Throughout this document, values are a machine-learned model's estimates of what the named functional would produce, not calculations or measurements. Some random noise has been added.

Our ML-HSE06 hybrid DFT estimate of the pair binding energy (neutral pair from neutral constituents, positive if bound) for a pair made of Si-site Ge and a Pt interstitial defect (Ge$_\text{Si}$–Pt$_\text{i}$) in disilicon dinitride oxide (Cmc2$_{1}$) is 1.0 eV.
For the work of separation (relaxed separated slabs minus the joined interface, per unit area, with the impurity on its preferred side) for Cr (110) on Pd₂Si (112̄1) (Fe2P type) with a sheet density of 1.2e15 Si atoms per cm² between them (remark: this method has passed no lab check, and failed one on pairs that react), the ML-r2SCAN+rVV10 value is about 2.5 J/m^2.
For the Ge vacancy paired with a W interstitial in zincblende SiGe (#216, alloy with ordered site occupancy), we find the ML-HSE06 hybrid DFT binding energy (positive if they attract) (between neutral defects) to be 2.4 eV.
The ML-r2SCAN meta-GGA result for the film-substrate work of separation (including relaxation, with the impurity remaining on the surface where it is more stable) of the Au (111)/B-terminated TiB₂ (0001) (aluminium diboride type) interface after the addition of F at 12.6 atoms per nm² (remark: not checked against measurements) is 0.1 J/m^2.
The ML-HSE06 hybrid DFT data give the binding energy Eb (energy cost of separating the pair) for neutral defects for C on O's site next to Se on O's site in MgO (Fm-3m) as 0.5 eV.
Question: For the In-on-Si substitution where Cd meets Si (100) (remark: an idealized interface), what is the interfacial segregation energy in ML-r2SCAN meta-GGA? Answer: -1.8 eV.
Density functional theory with ML-r2SCAN+rVV10 puts the relaxed film-substrate work of separation for the Rh (001)/ThO₂ (111) (fluorite type) junction incorporating a sheet density of 4.6e14 F atoms per cm² (remark: this method failed a lab check: a work of adhesion's change between two substrates) at 1.7 J/m^2.
The ML-r2SCAN meta-GGA prediction for the energy of segregation (dopant at the optimal interface site minus dopant in the semiconductor) of an extra Zn atom between lattice sites in the interfacial region of Al (fcc)/SiGe (100) (remark: an idealized interface) is about -2.3 eV.
If ML-r2SCAN+rVV10 is used for BaO-terminated BaSnO₃ (001) (cubic perovskite type) coated with Ir (111), with a sheet density of 2.9e14 B atoms per cm² at the boundary (remark: this method failed a lab check: a work of adhesion's change between two substrates), the resulting relaxed separation work (lower of the values for leaving the impurity on the film or on the substrate) is 1.7 J/m^2.
